Predictions of a model fitted to DFT for materials that may not exist.

[ML-hybrid DFT (HSE06)] monoclinic CuNb(PO4)2 [P2_1/m]: electronic permittivity = 3.8
[ML-hybrid DFT (HSE06)] tetragonal AgHg2AlTe4 [I-42m], Zn_Al defect (remark: further charges may be stable): transition level above valence band (0/-1) = 0.0 eV